non-crystalline Al₀.₅₇Si₀.₃₂Y₀.₁₁Ox by ML-r²SCAN (remark: a learned potential made the glass) -> formation energy per atom (ΔEf) -3.13 eV/atom
KNa₂Ca₃P₃ (P2₁/c, #14) by ML-BEEF-vdW -> predicted Eg 1.60 eV